Estimates, from a fitted model

Columns: ML-estimated direct gap [eV]; ML-estimated E_g [eV]; ML-estimated heat of formation [eV/atom]; ML-estimated Young modulus [GPa]
CeSBr = 2.33 2.54 -2.4 61
Ba0.63Sr0.37TiO3 = 3.70 3.38 -3.4 208
TcLu6O12 = 1.64 1.76 -3.4 183
IrGe3P3 = 1.61 1.30 -0.44 202
PtLi2Br4 = 2.60 1.98 -1.2 22.3
Ru0.2Ir0.8S1.9 = 0.79 0.67 -0.50 138
Hg2SiS4 = 2.57 2.54 -0.50 46.4
VKSe2 = 0.96 0.80 -1.1 61